Machine-learning estimates, not calculations

{"formula": "Fm-3m InTe(110) on I-42m Cu2HgGeS4(110)", "xc": "ML-estimated r2SCAN+rVV10", "remark": "this method failed a lab check: work of separation", "ideal work of separation (W_sep) [J m⁻²]": 0.65}
{"formula": "Zr(0001) grown on WSe2(0001)", "xc": "ML-estimated r2SCAN+rVV10", "remark": "this method failed a lab check: work of separation", "ideal work of separation (W_sep) [J m⁻²]": 1.91}
{"formula": "Cu2HgSiTe4(110) grown on ThCl4(101)", "xc": "ML-estimated r2SCAN+rVV10", "ideal work of separation (W_sep) [J m⁻²]": 0.33}
{"formula": "V3Si(110) grown on NbB2(0001)", "xc": "ML-estimated r2SCAN+rVV10", "ideal work of separation (W_sep) [J m⁻²]": 6.28}
{"formula": "W2B(101) grown on CaIn2P2(0001)", "xc": "ML-estimated r2SCAN+rVV10", "remark": "this method failed a lab check: work of separation", "ideal work of separation (W_sep) [J m⁻²]": 2.5}
{"formula": "Cmcm NbB(001) on P-3m1 Sb2Te(0001)", "xc": "ML-estimated r2SCAN+rVV10", "ideal work of separation (W_sep) [J m⁻²]": 1.76}
{"formula": "ScPt3(100) grown on Ba2Nb5O9(001)", "xc": "ML-estimated r2SCAN+rVV10", "ideal work of separation (W_sep) [J m⁻²]": 2.33}
{"formula": "LaPt2(100) grown on MgAs4(100)", "xc": "ML-estimated r2SCAN+rVV10", "remark": "this method failed a lab check: work of separation", "ideal work of separation (W_sep) [J m⁻²]": 2.4}
{"formula": "SrRuO3(100) grown on TiAl3(001)", "xc": "ML-estimated r2SCAN+rVV10", "ideal work of separation (W_sep) [J m⁻²]": 2.95}
{"formula": "Pt(110) grown on ScAl3(111)", "xc": "ML-estimated r2SCAN+rVV10", "ideal work of separation (W_sep) [J m⁻²]": 4.9}
{"formula": "C2/m TaSb2(001) on R-3 Y6WO12(10-11)", "xc": "ML-estimated r2SCAN+rVV10", "remark": "this method failed a lab check: work of separation", "ideal work of separation (W_sep) [J m⁻²]": 2.33}
{"formula": "PbClF(001) grown on Bi2O2Se(101)", "xc": "ML-estimated r2SCAN+rVV10", "ideal work of separation (W_sep) [J m⁻²]": 0.28}
{"formula": "Cu3Al(001) grown on BaZrN2(001)", "xc": "ML-estimated r2SCAN+rVV10", "remark": "this method failed a lab check: work of separation", "ideal work of separation (W_sep) [J m⁻²]": 1.5}
{"formula": "CrO2(110) grown on NiAl(110)", "xc": "ML-estimated r2SCAN+rVV10", "ideal work of separation (W_sep) [J m⁻²]": 2.23}
{"formula": "SrCN2(01-12) grown on BaSiN2(010)", "xc": "ML-estimated r2SCAN+rVV10", "ideal work of separation (W_sep) [J m⁻²]": 0.51}
{"formula": "P-31m Ta2N(11-2-1) on P63/mmc PdTe(10-10)", "xc": "ML-estimated r2SCAN+rVV10", "ideal work of separation (W_sep) [J m⁻²]": 2.27}
{"formula": "Sb(0001) on a NaCl(110) (rock salt structure) substrate", "xc": "ML-estimated r2SCAN+rVV10", "remark": "this method failed a lab check: a work of adhesion's change between two substrates", "separation work [J m⁻²]": 0.25}
{"formula": "PrPt2(100) grown on RuB2(001)", "xc": "ML-estimated r2SCAN+rVV10", "ideal work of separation (W_sep) [J m⁻²]": 3.31}
{"formula": "I4/mcm Mo5Si3(110) on P63/mmc Mg(0001)", "xc": "ML-estimated r2SCAN+rVV10", "ideal work of separation (W_sep) [J m⁻²]": 2.26}
{"formula": "CsS(010) grown on Be2C(111)", "xc": "ML-estimated r2SCAN+rVV10", "ideal work of separation (W_sep) [J m⁻²]": 0.37}
{"formula": "ScGe(010) grown on Pt2Si3(0001)", "xc": "ML-estimated r2SCAN+rVV10", "ideal work of separation (W_sep) [J m⁻²]": 2.51}
{"formula": "InF3(10-14) grown on K2S(110)", "xc": "ML-estimated r2SCAN+rVV10", "ideal work of separation (W_sep) [J m⁻²]": 1.6}
{"formula": "P63/mmc Zr2N2S(0001) on 4H SiC(0001)A", "xc": "ML-estimated r2SCAN+rVV10", "ideal work of separation (W_sep) [J m⁻²]": 4.15}
{"formula": "Pnnm PtGe2(110) on R-3m B6P(10-11)", "xc": "ML-estimated r2SCAN+rVV10", "remark": "this method failed a lab check: work of separation", "ideal work of separation (W_sep) [J m⁻²]": 2.71}